Predictions of a model fitted to DFT for materials that may not exist.

TiSn/HfO2 stack by ML-r²SCAN (remark: a learned potential made the glass) => unrelaxed work of separation 1.57 J m-2
Cu2HgRuSe4 [I-42m] by ML-r²SCAN+rVV10 => modulus of rigidity 18.3 GPa
GeV2Br6 [C2/m] by ML-r²SCAN+U+rVV10 => effective mass of holes 4.5 m0
MgHf3N4 [P63/mmc], (0001) surface by ML-RPBE => RPBE ΔE_ads(*H) -0.95 eV